Surrogate-model predictions

{"formula": "zinc-blende GaP", "case": "complex of a Zr_Ga substitution and a V_P vacancy", "xc": "ML-estimated HSE06", "pair binding energy at total charge 0 [eV]": 1.32}
{"formula": "bixbyite In2O3", "case": "Sb on the In sublattice paired with Zn substituting for In at nearest-neighbour distance", "xc": "estimated HSE06", "binding energy associated with Sb_In(+2) + Zn_In(-1) → Sb_In–Zn_In(+1) [eV]": 0.92}
{"formula": "4H-SiC", "case": "complex of a chlorine atom at an interstitial site and interstitial nitrogen", "xc": "estimated HSE06", "binding energy (positive if they attract) (Fermi level at the conduction band's bottom) [eV]": 0.76}
{"formula": "α-Al2O3", "sg": "R-3c", "case": "H atom at an interstitial site beside an Al atom occupying an O site", "xc": "ML-estimated HSE06", "association energy for Al_O(+5) + H_i(+1) → Al_O–H_i(+6) [eV]": -1.48}
{"formula": "HfZrO4", "sg": "Pc", "case": "interstitial N atom with one B atom in place of a host Hf atom as its nearest neighbour, an ordered alloy", "xc": "ML-estimated HSE06", "charge-conserving binding energy for B_Hf(-1) + N_i(-1) → B_Hf–N_i(-2) [eV]": 0.84}
{"formula": "diamond cubic Si", "sg": "Fd-3m", "case": "nearest-neighbor pair of Pd at a Si site and In replacing a Si atom", "xc": "estimated HSE06", "binding energy (positive if they attract) (In_Si(-1) + Pd_Si(+1) → In_Si–Pd_Si(0)) [eV]": 0.99}
{"formula": "2H-MoS2", "sg": "P63/mmc", "case": "W replacing a Mo atom beside Ta substituting for Mo", "xc": "ML-estimated HSE06", "binding energy (positive if they attract) (Fermi level at the valence band's top) [eV]": -0.13}
{"formula": "SiGe, ordered as zinc blende (the real alloy is random)", "case": "single Ag atom replacing Ge as a nearest neighbour of the P_Ge substitutional defect", "xc": "ML-estimated HSE06", "fixed-charge binding energy for Ag_Ge(0) + P_Ge(+1) → Ag_Ge–P_Ge(+1) [eV]": 0.29}
{"formula": "monoclinic ZrO2", "case": "Zr monovacancy in the first coordination shell of substitutional Ga on the O site", "xc": "ML-predicted HSE06", "binding energy (positive if they attract) (Ga_O(-1) + v_Zr(-4) → Ga_O–v_Zr(-5)) [eV]": 0.72}
{"formula": "wurtzite GaN", "case": "Co_i-N_i complex", "xc": "estimated HSE06", "binding energy of the complex formed via Co_i(+1) + N_i(-1) → Co_i–N_i(0) [eV]": 1.57}
{"formula": "monoclinic HfO2", "case": "interstitial Cu next to a K interstitial", "xc": "ML-predicted HSE06", "pair binding energy at total charge -2 [eV]": 0.31}
{"formula": "wurtzite AlN", "case": "Na occupying one Al site in the first coordination shell of Ga at a site normally held by Al", "xc": "ML-estimated HSE06", "binding energy (positive if they attract) (Ga_Al(0) + Na_Al(+1) → Ga_Al–Na_Al(+1)) [eV]": 0.06}